Values estimated by a neural network for materials that may not exist (not first-principles results).

We ran ML-r²SCAN on amorphous Si60La28Sr12 oxynitride with 34% N (remark: a learned potential made the glass) and found that its formation energy is -2.55 eV/atom.
We ran ML-r²SCAN on amorphous As oxynitride with 28% N (remark: a learned potential made the glass) and found that its formation energy is -1.33 eV/atom.
When amorphous Al26.4Sr6.8Si6.8O60 is calculated with ML-r²SCAN (remark: a learned potential made the glass), the formation energy is -3.16 eV/atom.
When amorphous GeSiAsSeS (atomic ratio Ge:Si:As:Se:S = 14:8:24:25:29) is calculated with ML-r2SCAN+D3 (remark: a learned potential made the glass), the formation energy is -0.20 eV/atom.
When amorphous SnAsSe (atomic ratio Sn:As:Se = 15:27:58) is calculated with ML-r2SCAN+D3 (remark: a learned potential made the glass), the formation energy is -0.12 eV/atom.
We ran ML-r²SCAN on amorphous Al27.3Si12.3O50.1N10.3 (remark: a learned potential made the glass) and found that its formation energy is -2.69 eV/atom.
When amorphous GeAsSeS (atomic ratio Ge:As:Se:S = 19:41:12:28) is calculated with ML-r2SCAN+D3 (remark: a learned potential made the glass), the formation energy is -0.06 eV/atom.
We ran ML-r²SCAN on amorphous Si25.5Ta8.1O57.2N9.3 (remark: a learned potential made the glass) and found that its formation energy is -2.59 eV/atom.
When amorphous Al17Si16.3Ti2.9O63.8 is calculated with ML-r²SCAN (remark: a learned potential made the glass), the formation energy is -3.01 eV/atom.
We ran ML-r²SCAN on amorphous Al14.2Y13.9Si6Ta3.4O62.5 (remark: a learned potential made the glass) and found that its formation energy is -3.35 eV/atom.
We ran ML-r2SCAN+D3 on amorphous GaSbSeS (atomic ratio Ga:Sb:Se:S = 6:37:9:48) (remark: a learned potential made the glass) and found that its formation energy is -0.25 eV/atom.
We ran ML-r2SCAN+D3 on amorphous SiAsSeS (atomic ratio Si:As:Se:S = 32:37:6:25) (remark: a learned potential made the glass) and found that its formation energy is -0.21 eV/atom.
We ran ML-r2SCAN+D3 on amorphous SiTe (atomic ratio Si:Te = 48:52) (remark: a learned potential made the glass) and found that its formation energy is 0.01 eV/atom.
We ran ML-r²SCAN on amorphous Al15.7Sc14.9Ta6.7O62.7 (remark: a learned potential made the glass) and found that its formation energy is -3.27 eV/atom.
When amorphous Si49Y45Al6 oxynitride with 12% N is calculated with ML-r²SCAN (remark: a learned potential made the glass), the formation energy is -3.10 eV/atom.
When amorphous Si70Ca15Pt15 oxide is calculated with ML-r²SCAN (remark: a learned potential made the glass), the formation energy is -2.79 eV/atom.
We ran ML-r²SCAN on amorphous Si30.3Mg4.5O65.2 (remark: a learned potential made the glass) and found that its formation energy is -2.91 eV/atom.
When amorphous Ge17Sb6S77 is calculated with ML-r2SCAN+D3 (remark: a learned potential made the glass), the formation energy is -0.13 eV/atom.
When amorphous Y41Si38Al21 oxide is calculated with ML-r²SCAN (remark: a learned potential made the glass), the formation energy is -3.34 eV/atom.
When amorphous GeSiSbS (atomic ratio Ge:Si:Sb:S = 16:9:37:38) is calculated with ML-r2SCAN+D3 (remark: a learned potential made the glass), the formation energy is -0.19 eV/atom.
We ran ML-r2SCAN+D3 on amorphous SiPS (atomic ratio Si:P:S = 9:47:44) (remark: a learned potential made the glass) and found that its formation energy is -0.25 eV/atom.
We ran ML-r²SCAN on amorphous Si24.7Y11.1O60.3N3.9 (remark: a learned potential made the glass) and found that its formation energy is -3.05 eV/atom.
We ran ML-r²SCAN on amorphous Mg52Si48 oxynitride with 37% N (remark: a learned potential made the glass) and found that its formation energy is -2.20 eV/atom.
We ran ML-r²SCAN on amorphous Sb89Ta11 oxynitride with 17% N (remark: a learned potential made the glass) and found that its formation energy is -1.59 eV/atom.